SrMg<sub>3</sub>Pt<sub>2</sub> (space group P6<sub>3</sub>/mmc)
functional: ML-r2SCAN
cohesive energy E<sub>c</sub>: 3.73 eV per atom

Zr2Sn3B5 (space group P3)
functional: ML-r2SCAN
cohesive energy E<sub>c</sub>: 5.67 eV per atom

Li2PtSe2 (space group Cmc21)
functional: ML-r2SCAN
cohesive energy E<sub>c</sub>: 3.73 eV per atom

Mg<sub>2</sub>In<sub>2</sub>S<sub>5</sub> (space group P3m1)
functional: ML-r2SCAN
cohesive energy E<sub>c</sub>: 3.68 eV per atom

Ba<sub>2</sub>Cu<sub>3</sub>ScO<sub>6</sub> (space group P4/mmm)
functional: ML-r2SCAN
cohesive energy E<sub>c</sub>: 5.17 eV per atom

GdHg<sub>2</sub>Sn (space group P4/mmm)
functional: ML-r2SCAN
cohesive energy E<sub>c</sub>: 2.55 eV per atom

V12CoGa3 (space group Pmmm)
functional: ML-r2SCAN
cohesive energy E<sub>c</sub>: 4.55 eV per atom

Ba<sub>8</sub>YNi<sub>4</sub>Au<sub>6</sub> (space group I4/mcm)
functional: ML-r2SCAN
cohesive energy E<sub>c</sub>: 3.54 eV per atom

Sc<sub>2</sub>MgMnC (space group P4/mmm)
functional: ML-r2SCAN
cohesive energy E<sub>c</sub>: 4.46 eV per atom

La<sub>3</sub>AlGa<sub>2</sub>Pd<sub>6</sub>Pt<sub>3</sub> (space group Imm2)
functional: ML-r2SCAN
cohesive energy E<sub>c</sub>: 5.12 eV per atom

RbPdIBr2 (space group P4/mbm)
functional: ML-r2SCAN+rVV10
cohesive energy E<sub>c</sub>: 2.88 eV per atom

Ca4Al2Sb2Te3 (space group C2/m)
functional: ML-r2SCAN
cohesive energy E<sub>c</sub>: 3.74 eV per atom

SrLa<sub>8</sub>Rh<sub>4</sub> (space group C2/m)
functional: ML-r2SCAN
cohesive energy E<sub>c</sub>: 4.74 eV per atom

Co<sub>3</sub>GaO<sub>4</sub> (space group P-1)
functional: ML-r2SCAN
cohesive energy E<sub>c</sub>: 4.80 eV per atom

Ga<sub>2</sub>ZrCN<sub>4</sub> (space group R-3m)
functional: ML-r2SCAN
cohesive energy E<sub>c</sub>: 5.32 eV per atom

SrCuSn<sub>3</sub> (space group Pnma)
functional: ML-r2SCAN+rVV10
cohesive energy E<sub>c</sub>: 3.62 eV per atom

CaCr<sub>3</sub> (space group I4/mmm)
functional: ML-r2SCAN
cohesive energy E<sub>c</sub>: 2.95 eV per atom

ThNi<sub>5</sub>Si<sub>3</sub> (space group Pnma)
functional: ML-r2SCAN
cohesive energy E<sub>c</sub>: 5.52 eV per atom

ScAuTi<sub>2</sub>As<sub>2</sub> (space group I4mm)
functional: ML-r2SCAN
cohesive energy E<sub>c</sub>: 4.70 eV per atom

Sr<sub>2</sub>HgSb (space group P4/mmm)
functional: ML-r2SCAN+rVV10
cohesive energy E<sub>c</sub>: 2.81 eV per atom

LaLu<sub>2</sub>TiZnGaO<sub>9</sub> (space group C2/m)
functional: ML-r2SCAN
cohesive energy E<sub>c</sub>: 6.28 eV per atom

Ti<sub>4</sub>PC<sub>3</sub> (space group P6<sub>3</sub>/mmc)
functional: ML-r2SCAN
cohesive energy E<sub>c</sub>: 6.70 eV per atom

Na<sub>3</sub>YBi<sub>2</sub>S<sub>6</sub> (space group C2/m)
functional: ML-r2SCAN+rVV10
cohesive energy E<sub>c</sub>: 3.93 eV per atom

K<sub>6</sub>LiScGa<sub>2</sub>Sn<sub>2</sub>O<sub>12</sub> (space group C2/m)
functional: ML-r2SCAN
cohesive energy E<sub>c</sub>: 4.48 eV per atom

C<sub>28</sub>H<sub>24</sub>I<sub>2</sub>O<sub>2</sub>Cr (space group C2)
functional: ML-r2SCAN+rVV10
cohesive energy E<sub>c</sub>: 5.02 eV per atom

Gd3BiO6 (space group P21/m)
functional: ML-r2SCAN
cohesive energy E<sub>c</sub>: 6.21 eV per atom

Be<sub>3</sub>FeCo<sub>4</sub>Sb<sub>2</sub> (space group I4/mmm)
functional: ML-r2SCAN
cohesive energy E<sub>c</sub>: 4.04 eV per atom

AlOF (space group P4<sub>1</sub>2<sub>1</sub>2)
functional: ML-r2SCAN
cohesive energy E<sub>c</sub>: 5.92 eV per atom

BaHfScGa<sub>6</sub> (space group P-1)
functional: ML-r2SCAN
cohesive energy E<sub>c</sub>: 3.75 eV per atom

AgIn2Al6 (space group Immm)
functional: ML-r2SCAN
cohesive energy E<sub>c</sub>: 3.05 eV per atom

La<sub>12</sub>CuSn<sub>3</sub> (space group Pmmm)
functional: ML-r2SCAN
cohesive energy E<sub>c</sub>: 4.21 eV per atom

Pt<sub>2</sub>NiSi (space group P4/nmm)
functional: ML-r2SCAN
cohesive energy E<sub>c</sub>: 5.73 eV per atom